Machine-learning estimates, not calculations

At the ML-predicted r2SCAN+rVV10 level, ZrO2(001) [P4_2/nmc]/SrSnO3(010) [Pnma] shows an interfacial work of separation of 1.69 J/m². According to ML-predicted r2SCAN+rVV10, Ba3TiS5(001) [I4/mcm]/ZnGa2O4(100) [Fd-3m] has an interfacial work of separation of 1.76 J/m². According to ML-predicted r2SCAN+rVV10, SrHg(100) [Pm-3m]/Zr5Si3(10-10) [P6_3/mcm] has an interfacial work of separation of 2.2 J/m². According to ML-predicted r2SCAN+rVV10, V(100) [Im-3m]/LiH(100) [Fm-3m] (remark: this method failed a lab check: work of separation) has an interfacial work of separation of 0.83 J/m². According to ML-predicted r2SCAN+rVV10, Mo(100) [Im-3m]/Cs2Se3(010) [Cmc2_1] (remark: this method failed a lab check: work of separation) has an interfacial work of separation of 2.09 J/m². At the ML-predicted r2SCAN+rVV10 level, Hf3AlN(001) [Cmcm]/PtO2(010) [Pnnm] (remark: this method failed a lab check: work of separation) shows an interfacial work of separation of 6.6 J/m². According to ML-predicted r2SCAN+rVV10, NiS(11-20) [R3m]/VB(010) [Cmcm] has an interfacial work of separation of 3.58 J/m². At the ML-predicted r2SCAN+rVV10 level, La(0001) [P6_3/mmc]/KMnF3(111) [Pm-3m] (remark: this method failed a lab check: work of separation) shows an interfacial work of separation of 2.32 J/m². According to ML-predicted r2SCAN+rVV10, P6/mmm LaGa2(10-12) on Fm-3m LaP(100) (remark: this method failed a lab check: work of separation) has an interfacial work of separation of 1.36 J/m². At the ML-predicted r2SCAN+rVV10 level, P6/mmm FeSn(20-21) on P63/mmc Os(10-11) shows an interfacial work of separation of 4.21 J/m². At the ML-predicted r2SCAN+rVV10 level, BaHCl(001) [P4/nmm]/Cu3TaTe4(100) [P-43m] shows an interfacial work of separation of 0.44 J/m². At the ML-predicted r2SCAN+rVV10 level, Os(0001) on BaSO4(100) (baryte structure) (remark: this method failed a lab check: a work of adhesion's change between two substrates) shows an interfacial work of separation of 0.65 J/m². According to ML-predicted r2SCAN+rVV10, I4/mmm Sr4As2O(001) on Fm-3m Rb2Se(110) has an interfacial work of separation of 0.48 J/m². At the ML-predicted r2SCAN+rVV10 level, Cmc21 Ag2GeS3(100) on P-3m1 SrMg2Bi2(10-11) shows an interfacial work of separation of 0.69 J/m². According to ML-predicted r2SCAN+rVV10, a CuZn(110) coating on α-silicon nitride-type Si3N4(0001) (remark: this method failed its lab check) has an interfacial work of separation of 1.43 J/m². According to ML-predicted r2SCAN+rVV10, Nb2Se(001) [C2/m]/ZrO2(110) [Fm-3m] (remark: this method failed a lab check: work of separation) has an interfacial work of separation of 1.26 J/m². At the ML-predicted r2SCAN+rVV10 level, PbZrO3(001) [Pbam]/OsP2(101) [Pnnm] shows an interfacial work of separation of 1.47 J/m². At the ML-predicted r2SCAN+rVV10 level, Ca(001) on Pd-ended PdCoO2(0001) (delafossite structure) (remark: this method has passed no lab check, and failed one on pairs that react) shows an interfacial work of separation of 3.47 J/m². At the ML-predicted r2SCAN+rVV10 level, Ru2Si(010) [Pnma]/GeS(001) [Pnma] (remark: this method failed a lab check: work of separation) shows an interfacial work of separation of 1.81 J/m². According to ML-predicted r2SCAN+rVV10, KF(100) [Fm-3m]/PbSb2O6(10-12) [P-31m] has an interfacial work of separation of 0.58 J/m². At the ML-predicted r2SCAN+rVV10 level, Au2O3(100) [Fdd2]/YCuS2(100) [Pnma] shows an interfacial work of separation of 2.76 J/m². At the ML-predicted r2SCAN+rVV10 level, Zr2Ni(211) [I4/mcm]/Ir(100) [Fm-3m] shows an interfacial work of separation of 6.18 J/m². According to ML-predicted r2SCAN+rVV10, LuMg(110) [Pm-3m]/RbLuO2(0001) [R-3m] (remark: this method failed a lab check: work of separation) has an interfacial work of separation of 0.28 J/m². According to ML-predicted r2SCAN+rVV10, Ta(100) [Im-3m]/SrHBr(001) [P4/nmm] (remark: this method failed a lab check: work of separation) has an interfacial work of separation of 0.55 J/m².